Estimates, from a fitted model

Table. ML-estimated zero-frequency dielectric constant.
KH2RuS2O9: 5.9
Ag<sub>7</sub>K<sub>3</sub>O<sub>5</sub>: 8.7
Sr2EuTaO6: 28.7
PbSn<sub>0.34</sub>Ti<sub>0.66</sub>O<sub>3</sub>: 532
ScLi<sub>2</sub>Si<sub>2</sub>Sb<sub>3</sub>O<sub>14</sub>: 10.9
MgSi0.98Ge0.02N2: 9.3
NaCdSb: 23.0
FeTiTaO<sub>6</sub>: 37.9
NiZrNb2O8: 24.0
Ca3MgNb2O9: 26.6
Gd<sub>2</sub>GeSrO<sub>6</sub>: 16.2
LaCa<sub>4</sub>B<sub>3</sub>S<sub>10</sub>: 11.2
CaCd2N2: 22.2
K4IrSbO6: 8.6
Ba<sub>2</sub>SbF (R-3m, no. 166): 15.2
Ti<sub>2</sub>MnSr<sub>2</sub>O<sub>7</sub>: 34.8
Nb<sub>3</sub>LaCa<sub>3</sub>S<sub>12</sub> (R-3, no. 148): 22.9
Yb<sub>4</sub>Sb<sub>6</sub>S<sub>15</sub>: 33.5
Ti<sub>2</sub>K<sub>2</sub>O<sub>5</sub>: 11.2
Mo<sub>2</sub>CoCa<sub>2</sub>O<sub>7</sub>: 16.2
Al0.31In0.69N: 11.1
PrTaBa<sub>2</sub>O<sub>6</sub>: 40.3
Si<sub>0.85</sub>I<sub>0.15</sub>: 11.5
W<sub>2</sub>Ag<sub>5</sub>RbO<sub>9</sub>: 10.9
FeTeWO<sub>6</sub>: 16.1
Y6Zr3SeS18: 17.6
Zr<sub>2</sub>MgP<sub>4</sub>O<sub>15</sub>: 8.6
InNbZrO<sub>6</sub> (Pnma, no. 62): 29.7
Nd2CuMnO6: 20.7
Dy2CaO4: 20.7
LiBrO3: 6.6
Ca4GdB3Nb0.2O9.8: 10.7